About these data: all values are estimated by a machine-learned model of the named method and are neither calculated nor measured. Some random noise has been added.

As for the complex formed by Hf replacing Ge and Al at an interstitial site in zinc-blende SiGe (an ordered alloy), the binding energy E_b (> 0 is attractive) for neutral defects with estimated HSE comes out at about 3.2 eV.
The entry for Ga_Ge–B_Si in zinc-blende SiGe (alloy in an ordered configuration) records the estimated HSE binding energy (neutral pair from neutral constituents, > 0 is attractive) as 0.6 eV.
Method: estimated HSE; property: pairing energy (neutral pair from neutral constituents, isolated defects minus complex); structure: the Cd_Ge-Sc_i complex in zinc-blende Si0.5Ge0.5 (F-43m, atomically ordered alloy); value: about 2.27 eV.
Within the estimated HSE approximation, the interstitial binding energy (relative to the existing neutral cluster and a distant neutral interstitial, positive if bound) for the complex formed when one fluorine atom in an interstitial position joins the vacancy-centred Al3V cluster in diamond cubic Si (Fd-3m) takes the value 3.84 eV.
We report the estimated HSE capture energy (drop in energy on adding one neutral interstitial to the neutral cluster) for diamond cubic silicon containing interstitial hydrogen attached to a vacancy whose nearest neighbours include four Al as 1.99 eV.
The short answer is that the estimated HSE trap binding energy (last interstitial only, all species neutral, positive if trapped) for a vacant site bordered by four Sn in substitutional positions in diamond-cubic Ge (Fd-3m) after capturing the tungsten interstitial is 1.97 eV.
Note on a pair made of vanadium incorporated on the Si sublattice and the Sc interstitial in zincblende Si₀.₅Ge₀.₅ (an ordered alloy): E_bind (neutral defects, isolated defects minus complex) with estimated HSE is about 1.5 eV.
If estimated HSE is used for a Ta–Be defect pair (Taᵢ–Be_Si) in Si, the resulting binding energy (positive if they attract) (between neutral defects) is 2.5 eV.
This section concerns diamond-cubic Ge (Fd-3m) containing one hafnium atom in an interstitial position attached to the Bi4V cluster, whose interstitial binding energy (relative to the existing neutral cluster and a distant neutral interstitial, positive if bound) in estimated HSE is 0.8 eV.
With the estimated HSE functional, the binding energy (positive if they attract) (between neutral defects) for a substitutional Pd dopant complexed with a substitutional Ca dopant (Pd_{Si}–Ca_{Si}) in Si (elemental silicon) works out to 1.9 eV.
Estimated HSE puts the interstitial trapping energy for one lithium atom in an interstitial position bound to the vacancy-centred Se4V cluster in diamond cubic Si (remark: all defects neutral) at 1.3 eV.
